Machine-learning estimates for materials that may not exist (not simulated directly).

In0.1875Ga0.8125As0.75P0.25/In0.25Ga0.75As heterojunction on Ge(110) | ML-HSE06 + spin-orbit coupling (remark: this method failed a lab check) | band offset CBM(In0.25Ga0.75As) − CBM(In0.1875Ga0.8125As0.75P0.25): -0.17 eV
In0.25Ga0.75As0.375P0.625/AlP heterojunction on In0.125Al0.875As(001) | ML-HSE06 + spin-orbit coupling (remark: this method failed a lab check) | band offset CBM(AlP) − CBM(In0.25Ga0.75As0.375P0.625): -0.34 eV
Al0.9375Ga0.0625P/Si0.90625Sn0.09375 on GaAs(110) | ML-HSE06 + spin-orbit coupling (remark: this method failed a lab check) | band offset CBM(Si0.90625Sn0.09375) − CBM(Al0.9375Ga0.0625P): -0.08 eV
GaSb/Zn0.3125Cd0.625Mg0.0625S heterojunction on AlAs0.375Sb0.625(001) | ML-HSE06 + spin-orbit coupling (remark: this method failed a lab check) | band offset CBM(Zn0.3125Cd0.625Mg0.0625S) − CBM(GaSb): -0.54 eV
MgS/In0.625Al0.375P heterojunction on GaAs(001) | ML-HSE06 + spin-orbit coupling (remark: this method failed a lab check) | band offset CBM(In0.625Al0.375P) − CBM(MgS): -0.24 eV
GaN/In0.3125Al0.375Ga0.3125N heterojunction on AlN(0001) | ML-HSE06 + spin-orbit coupling (remark: this method failed a lab check) | band offset CBM(In0.3125Al0.375Ga0.3125N) − CBM(GaN): -0.54 eV
In0.0625Al0.875Ga0.0625N/In0.3125Ga0.6875N on GaN(0001) | ML-HSE06 + spin-orbit coupling (remark: this method failed a lab check) | band offset CBM(In0.3125Ga0.6875N) − CBM(In0.0625Al0.875Ga0.0625N): -1.58 eV
Si0.09375Ge0.90625/In0.75Al0.25As0.0625P0.9375 on Si0.25Ge0.75(001) | ML-HSE06 + spin-orbit coupling (remark: this method failed a lab check) | band offset CBM(In0.75Al0.25As0.0625P0.9375) − CBM(Si0.09375Ge0.90625): 0.11 eV